Estimated by a model fitted to DFT

{"formula": "Ba₄As₂O(001) on zinc diphosphide (001)", "xc": "ML-predicted r2SCAN+rVV10", "interfacial work of separation [J/m^2]": 1}
{"formula": "ruthenium diboride (110) on palladium ditelluride (0001)", "xc": "ML-predicted r2SCAN+rVV10", "interfacial work of separation [J/m^2]": 1.5}
{"formula": "I4/mcm Hf2Si(211) on Fm-3m ThP(100)", "xc": "ML-predicted r2SCAN+rVV10", "interfacial work of separation [J/m^2]": 2.2}
{"formula": "PrCd(111) on yttrium diboride (101̄1)", "xc": "ML-predicted r2SCAN+rVV10", "interfacial work of separation [J/m^2]": 2.1}
{"formula": "titanium monoselenide (101̄0) on xenon(100)", "xc": "ML-predicted r2SCAN+rVV10", "remark": "this method failed a lab check: work of separation", "interfacial work of separation [J/m^2]": 0.1}
{"formula": "distrontium silicide (001) on magnesium germanium nitride (010)", "xc": "ML-predicted r2SCAN+rVV10", "interfacial work of separation [J/m^2]": 1.5}
{"formula": "trivanadium silicide (100) on ThGe(100)", "xc": "ML-predicted r2SCAN+rVV10", "interfacial work of separation [J/m^2]": 2.7}
{"formula": "dinickel boride (211) on NdZn(100)", "xc": "ML-predicted r2SCAN+rVV10", "interfacial work of separation [J/m^2]": 3.5}
{"formula": "iridium(111)/B-ended aluminum diboride (0001) interface", "xc": "ML-predicted r2SCAN+rVV10", "remark": "this method has passed no lab check, and failed one on pairs that react", "interfacial work of separation [J/m^2]": 3.7}
{"formula": "Cu(001) on MgGa2O4(001) (spinel structure)", "xc": "ML-predicted r2SCAN+rVV10", "remark": "this method failed a lab check: a work of adhesion's change between two substrates", "interfacial work of separation [J/m^2]": 0.9}
{"formula": "V₆Si₅(010) on calcium oxide (100)", "xc": "ML-predicted r2SCAN+rVV10", "remark": "this method failed a lab check: work of separation", "interfacial work of separation [J/m^2]": 1}
{"formula": "boron(011̄2) on magnesium tungstate (010)", "xc": "ML-predicted r2SCAN+rVV10", "interfacial work of separation [J/m^2]": 2.4}
{"formula": "yttrium dihydride (110) on titanium diboride (101̄1)", "xc": "ML-predicted r2SCAN+rVV10", "interfacial work of separation [J/m^2]": 1.9}
{"formula": "LaPd₃(111) on Pt₃Te₄(0001)", "xc": "ML-predicted r2SCAN+rVV10", "interfacial work of separation [J/m^2]": 1.5}
{"formula": "tin(100)/ruthenium dioxide (101) interface", "xc": "ML-predicted r2SCAN+rVV10", "remark": "this method has passed no lab check, and failed one on pairs that react", "interfacial work of separation [J/m^2]": 1.5}
{"formula": "FeAl₆(001) on yttrium orthovanadate (100)", "xc": "ML-predicted r2SCAN+rVV10", "remark": "this method failed a lab check: work of separation", "interfacial work of separation [J/m^2]": 1.3}
{"formula": "Pnma TiSi(001) on Im-3m Nb(110)", "xc": "ML-predicted r2SCAN+rVV10", "interfacial work of separation [J/m^2]": 3.6}
{"formula": "Cu₃Au(111) on ruthenium diarsenide (010)", "xc": "ML-predicted r2SCAN+rVV10", "remark": "this method failed a lab check: work of separation", "interfacial work of separation [J/m^2]": 2}
{"formula": "thulium(0001) on tantalum disilicide (0001)", "xc": "ML-predicted r2SCAN+rVV10", "interfacial work of separation [J/m^2]": 3.5}
{"formula": "nickel germanide (011) on rhenium(101̄0)", "xc": "ML-predicted r2SCAN+rVV10", "interfacial work of separation [J/m^2]": 3.5}
{"formula": "lithium(110) on barium calcium tungstate (112)", "xc": "ML-predicted r2SCAN+rVV10", "remark": "this method failed a lab check: work of separation", "interfacial work of separation [J/m^2]": 1.5}
{"formula": "nickel ditelluride (0001) on technetium(101̄0)", "xc": "ML-predicted r2SCAN+rVV10", "interfacial work of separation [J/m^2]": 2.4}
{"formula": "titanium nitride (100) on tantalum monoboride (001)", "xc": "ML-predicted r2SCAN+rVV10", "interfacial work of separation [J/m^2]": 3.2}
{"formula": "silver(111) on Sr₃SnO(110)", "xc": "ML-predicted r2SCAN+rVV10", "interfacial work of separation [J/m^2]": 1}